* Mg2RuCu (P6_3/mmc), V_Mg× center, magnesium chemical potential at its upper limit: ML-r2SCAN meta-GGA defect formation energy 1.57 eV
* AcMgOsO6 (C2/m), V_O× center, oxygen chemical potential at its upper limit: ML-r2SCAN meta-GGA defect formation energy 2.24 eV
* kesterite Cu2BeSnSe4, V_Se× center, selenium chemical potential at its upper limit: ML-r2SCAN meta-GGA defect formation energy 1.95 eV
* HfClF3 (P21/c), neutral F vacancy, F-rich: ML-r2SCAN+rVV10 defect formation energy 6.47 eV
* Li3Ti2V3O10 (P1), neutral O vacancy, O-rich: ML-r2SCAN+U defect formation energy 5.57 eV
* NaCd2GaS4 (I-42m), V_S× center, sulfur chemical potential at its upper limit: ML-r2SCAN+rVV10 defect formation energy 3.02 eV
* Sr10As2Se7 (C2/m), V_Se× center, selenium chemical potential at its upper limit: ML-r2SCAN meta-GGA defect formation energy 5.03 eV
* Ba2Zn3Si (Fmmm), V_Ba× center, barium chemical potential at its upper limit: ML-r2SCAN meta-GGA defect formation energy 2.65 eV